Machine-learning estimates, not calculations

crystal & space group & system & method & remark & result \\
\hline
α-Al$_2$O$_3$ & R$\bar{3}$c & Ni-N pair (Ni$_{\mathrm{i}}$–N$_{\mathrm{O}}$) & ML-predicted HSE06 hybrid DFT & shallow levels aren't counted & (+5/+3) level's depth below the conduction band minimum 8.11 eV \\
monoclinic HfO2 & P21/c & Al on Hf's site next to interstitial Mn & ML-predicted HSE06 hybrid DFT & - & pairing energy (> 0 is attractive) for Al$_{\mathrm{Hf}}$ (q = 0) + Mn$_{\mathrm{i}}$ (q = +4) -> (Al$_{\mathrm{Hf}}$–Mn$_{\mathrm{i}}$) (q = +4) 2.24 eV \\
4H-SiC & P63mc & Au on Si's site next to S on C's site & ML-estimated HSE06 hybrid DFT & shallow levels aren't counted & (+1/0) level relative to the valence band maximum 0.88 eV \\